Predictions of a model fitted to DFT for real and hypothetical materials (not calculations):

(001) Hg3Se4Tl2 surface (C2/c), from the bulk band edges by ML-HSE06 -> ionization potential (IP) 5.33 eV
(001) S7Sb2 surface (P2_1/c), from the bulk band edges by ML-r2SCAN+rVV10 -> ionization potential (IP) 5.80 eV
Tl2CdB6O11 (C2/c), (20-1) surface, from the bulk band edges by ML-r2SCAN -> ionization potential (IP) 6.60 eV
(010) Na3O4Ta surface (Pmn2_1), from the bulk band edges by ML-HSE06 -> ionization potential (IP) 6.28 eV
(21-31) CaCdHgInS3 surface (R3), from the bulk band edges by ML-HSE06 -> ionization potential (IP) 5.18 eV
(001) C12H8Ag2FeN8 surface (C2/c), from the bulk band edges by ML-HSE06 -> ionization potential (IP) 5.92 eV
(101) Cl12InK4Sb surface (I4_1/amd), from the bulk band edges by ML-HSE06 -> ionization potential (IP) 7.37 eV
(110) CsDyS4 surface (P4/nbm), from the bulk band edges by ML-HSE06 (remark: 4f levels left out) -> ionization potential (IP) 4.40 eV
(101) O4SbTb surface (I4_1/acd), from the bulk band edges by ML-r2SCAN (remark: 4f levels left out) -> ionization potential (IP) 6.60 eV
(1-21) La12NpO41Rb4Zr9 surface (P-1), from the bulk band edges by ML-HSE06 -> ionization potential (IP) 6.05 eV
(10-11) GaO3Ru surface (P6_3/mmc), from the bulk band edges by ML-HSE06 -> ionization potential (IP) 5.54 eV
CH4N3Rb (Pnma), (010) surface, from the bulk band edges by ML-r2SCAN+rVV10 -> ionization potential (IP) 4.64 eV
(100) Ba2ClH3O21Sb6 surface (Pna2_1), from the bulk band edges by ML-HSE06 -> ionization potential (IP) 7.98 eV
(001) Br5KSn2 surface (I4/mcm), from the bulk band edges by ML-r2SCAN+rVV10 -> ionization potential (IP) 5.52 eV
(100) AsMoS surface (P2_1/c), from the bulk band edges by ML-r2SCAN -> ionization potential (IP) 5.33 eV
(100) O2Zr surface (P2_1/c), from the bulk band edges by ML-r2SCAN -> ionization potential (IP) 7.64 eV